sperrylite (platinum diarsenide), (110) face, from the bulk band edges by ML-DFT-HSE06 → ionization energy 5.24 eV
Gd3WO6(BO3) (#173), (10-10) face, from the bulk band edges by ML-DFT-r2SCAN → ionization energy 7.47 eV
YScNpO6(0001) slab (#163), from the bulk band edges by ML-DFT-r2SCAN → ionization energy 7.33 eV
CaB3O4(OH)3(10-1) slab (#14), from the bulk band edges by ML-DFT-HSE06 → ionization energy 8.07 eV
antimony(III,V) oxide(31-1) slab (#12), from the bulk band edges by ML-r²SCAN+rVV10 → ionization energy 6.97 eV
Ti2SiO5(11-21) slab (#156), from the bulk band edges by ML-DFT-HSE06 → ionization energy 5.15 eV
BaHf2O5 (C2/c), (110) surface, from the bulk band edges by ML-DFT-HSE06 → ionization energy 6.56 eV
SrSiS3(31-1) slab (#12), from the bulk band edges by ML-DFT-HSE06 → ionization energy 6.50 eV
iron(III) arsenate(010) slab (#63), from the bulk band edges by ML-r²SCAN+U → ionization energy 9.09 eV
Be8Sb4H2O(101) slab (#139), from the bulk band edges by ML-r²SCAN+rVV10 → ionization energy 4.52 eV
yttrium zirconate(100) slab (#36), from the bulk band edges by ML-DFT-r2SCAN → ionization energy 5.66 eV
dysprosium(III) bromide(010) slab (#63), from the bulk band edges by ML-r²SCAN+rVV10 (remark: 4f levels left out) → ionization energy 7.04 eV
Ba3SrSn2 (Ibam), (112) surface, from the bulk band edges by ML-DFT-HSE06 → ionization energy 2.29 eV
Sb2(HPO3)3(-112) slab (#2), from the bulk band edges by ML-DFT-r2SCAN → ionization energy 7.08 eV
K2Al2O(OH)6(010) slab (#41), from the bulk band edges by ML-DFT-r2SCAN → ionization energy 5.67 eV
Rb4Mo2O6S2·3H2O(010) slab (#15), from the bulk band edges by ML-DFT-HSE06 → ionization energy 6.16 eV
KCrGe2N5(010) slab (#36), from the bulk band edges by ML-DFT-r2SCAN → ionization energy 3.13 eV
Ba3SnTa2O9(0001) slab (#164), from the bulk band edges by ML-DFT-HSE06 → ionization energy 3.71 eV
vanadium monotelluride(10-12) slab (#194), from the bulk band edges by ML-DFT-r2SCAN → ionization energy 4.36 eV
Mg3B18C2 (R-3m), (20-25) surface, from the bulk band edges by ML-DFT-r2SCAN → ionization energy 4.99 eV
cesium lead tribromide(001) slab (#63), from the bulk band edges by ML-r²SCAN+rVV10 → ionization energy 6.13 eV
Rb2LiAsO4(010) slab (#36), from the bulk band edges by ML-DFT-r2SCAN → ionization energy 4.46 eV
BaGd2O4(001) slab (#62), from the bulk band edges by ML-DFT-HSE06 → ionization energy 5.66 eV
MgNiCoF6 (P-31c), (0001) surface, from the bulk band edges by ML-r²SCAN+U → ionization energy 7.93 eV